Read every value below as a machine-learned estimate of what the stated method would give, not as a calculation or measurement. Some random noise has been added.

The entry for a layer of Sc(0001) on a substrate of sinoite-type Si2N2O(110) with O impurities at 8.9e14 cm⁻² sandwiched between them (remark: not checked against measurements) records the ML-DFT-r2SCAN work of separation after relaxation as about 1.9 J/m2.
System: Ag<sub>i</sub>–As<sub>O</sub> in Si<sub>2</sub>N<sub>2</sub>O (Cmc2<sub>1</sub>, No. 36); functional: ML-DFT-HSE06; E<sub>bind</sub> for neutral defects (energy cost of separating the pair): 3.7 eV.
With the ML-DFT-HSE06 functional, the binding energy of the complex (positive if bound) for neutral defects for Be on Si's site next to interstitial Au in zinc-blende SiGe (F-43m, an ordered alloy) works out to 1.8 eV.
The table lists the ML-DFT-r2SCAN relaxed separation work (lower of the values for leaving the impurity on the film or on the substrate) for the Pt(111)/ZrO2(001) (tetragonal zirconia type) interface after the addition of O at an areal density of 12.9 nm^-2 (remark: not checked against measurements) as 0.1 J/m2.
